These calculated values have been blurred a little, so none is exact

We ran approximate DFT-HSE06 on Be on Ga's site next to O on As's site in zinc-blende GaAs (F-43m) (remark: the host may rearrange around Be_Ga–O_As(-2)) and found that its (2-/0) level relative to the valence band maximum is 1.32 eV.

We ran approximate DFT-HSE06 on the Ti-Sc pair (Ti_{Hf}–Sc_{Hf}) in monoclinic ordered Hf0.5Zr0.5O2 (Pc, no. 7) (ordered arrangement of the alloy atoms) and found that its (2-/-) level relative to the valence band maximum is 3.89 eV.

When the vacancy-C pair (v_{Ga}–C_{N}) in alpha-gallium nitride is calculated with approximate DFT-HSE06 (remark: C_N–v_Ga(+2) can rearrange into a lower defect; C_N–v_Ga(0) can rearrange into a lower defect; C_N–v_Ga can rearrange into a lower defect), the (0/2+) level relative to the valence band maximum is 1.8 eV.

When C on Si's site next to Hf on Si's site in β-Si3N4 (P63/m) is calculated with approximate DFT-HSE06, the E_bind (positive = bound) for (C_{Si}–Hf_{Si})^3- formed from C_{Si}^2- + Hf_{Si}^- is 1.83 eV.

We ran approximate DFT-HSE06 on the N-Ga pair (N_{Si}–Ga_{Si}) in diamond cubic silicon (Fd-3m, no. 227) and found that its E_bind (positive = bound) for (Ga_{Si}–N_{Si})^0 formed from Ga_{Si}^- + N_{Si}^+ is 1.21 eV.

We ran approximate DFT-HSE06 on the La-C pair (La_{Hf}–C_{O}) in ferroelectric orthorhombic hafnia and found that its E_bind (positive = bound) for neutral defects is 2.97 eV.

When the Y-Ge pair (Y_{Zr}–Ge_{Zr}) in monoclinic zirconium dioxide (P2_1/c, no. 14) is calculated with approximate DFT-HSE06, the E_bind (positive = bound) for (Ge_{Zr}–Y_{Zr})^3- formed from Ge_{Zr}^2- + Y_{Zr}^- is 0.15 eV.

When the Zn-F pair (Zn_{Al}–F_{O}) in alpha-aluminum oxide (R-3c, no. 167) is calculated with approximate DFT-HSE06, the E_bind (positive = bound) for (F_{O}–Zn_{Al})^+ formed from F_{O}^+ + Zn_{Al}^0 is 0.49 eV.

When Ga on Cd's site next to Ga on Cd's site in zinc-blende CdTe (F-43m) is calculated with approximate DFT-HSE06, the E_bind (positive = bound) for Fermi energy at the conduction band edge is 0.39 eV.

When the H-O pair (H_{i}–O_{C}) in zinc blende silicon carbide is calculated with approximate DFT-HSE06, the E_bind (positive = bound) for (O_{C}–H_{i})^3+ formed from O_{C}^2+ + H_{i}^+ is -0.17 eV.

We ran approximate DFT-HSE06 on the Mg-F pair (Mg_{Si}–F_{O}) in alpha-quartz silica (remark: F_O–Mg_Si(-3) may not be converged; at or just beyond a band edge in HSE06) and found that its (3-/-) level relative to the valence band maximum is 7.91 eV.

When the H-N pair (H_{i}–N_{O}) in bixbyite indium(III) oxide (Ia-3, no. 206) is calculated with approximate DFT-HSE06 (remark: N_O–H_i(+6) is lower with its parts further apart; N_O–H_i(+6) may not be converged; N_O–H_i(+4) may not be converged; the host may rearrange around N_O–H_i(+6)), the (4+/6+) level relative to the valence band maximum is 0.49 eV.

When the vacancy-Ge pair (v_{O}–Ge_{Y}) in C-type yttria is calculated with approximate DFT-HSE06, the E_bind (positive = bound) for Fermi level at the host's own trapped hole's level is 0.7 eV.

We ran approximate DFT-HSE06 on the Zr-Sn pair (Zr_{Ga}–Sn_{Ga}) in β-gallium(III) oxide and found that its E_bind (positive = bound) for neutral defects is -0.41 eV.

When Sc migration by the vacancy mechanism in ZnS (F-43m) (zinc-blende, on Zn's site, paired with a vacancy of Zn, charge -1) is calculated with approximate DFT-r2SCAN, the 3D migration energy barrier E_m is 1.24 eV.

When the vacancy-P pair (v_{Ge}–P_{Ge}) in quartz-type germania is calculated with approximate DFT-HSE06 (remark: the host may rearrange around P_Ge–v_Ge(+1); the host may rearrange around P_Ge–v_Ge(0); P_Ge–v_Ge can rearrange into a lower defect), the (0/+) level relative to the valence band maximum is 2.79 eV.

We ran approximate DFT-HSE06 on the As-Al pair (As_{C}–Al_{C}) in cubic C (carbon) (Fd-3m, no. 227) and found that its E_bind (positive = bound) for (Al_{C}–As_{C})^2+ formed from Al_{C}^+ + As_{C}^+ is 0.2 eV.

We ran approximate DFT-HSE06 on the H-Ge pair (H_{i}–Ge_{La}) in hexagonal lanthana (P-3m1, no. 164) (remark: the host may rearrange around Ge_La–H_i(0)) and found that its E_bind (positive = bound) for (Ge_{La}–H_{i})^0 formed from Ge_{La}^+ + H_{i}^- is 0.97 eV.

When interstitial vanadium diffusion in zinc blende aluminum arsenide (q=+2, unpaired electrons: 3) is calculated with approximate DFT-r2SCAN, the 3D migration energy barrier E_m is 1.71 eV.

When S_{i} migration in zinc blende ZnSe (q=0) is calculated with approximate DFT-HSE06, the 3D migration energy barrier E_m is 0.62 eV.

We ran approximate DFT-HSE06 on C on S's site next to Nb on W's site in 2H-WS2 (P63/mmc) and found that its (2-/-) level relative to the valence band maximum is 1.42 eV.

When the H-vacancy pair (H_{i}–v_{N}) in h-boron nitride (P6_3/mmc, no. 194) is calculated with approximate DFT-HSE06, the E_bind (positive = bound) for (v_{N}–H_{i})^2+ formed from v_{N}^+ + H_{i}^+ is 0.14 eV.

When Si migration by the interstitial mechanism in YOF (R-3m) (rhombohedral, charge +4) is calculated with approximate DFT-r2SCAN (remark: In r2SCAN a form with the displaced host atom further from the guest, or the host further rearranged, lies up to 0.3 eV below the lowest compact form; In r2SCAN the search met a form with two or more host atoms on other elements' sites, 2.6 eV under the path's top; The r2SCAN search in 96 sites also met a path whose top is at only about 1.6 eV; The lowest form's or the saddle's largest moves, in the smaller cell and then in HSE06, add up to over 0.8 Å, so HSE06's value is less sure), the migration energy for two-dimensional diffusion in the (0 0 1) plane is 2.33 eV.

When Ca_{i} migration in anatase titanium dioxide (q=+2) is calculated with approximate DFT-HSE06, the 3D migration energy barrier E_m is 0.67 eV.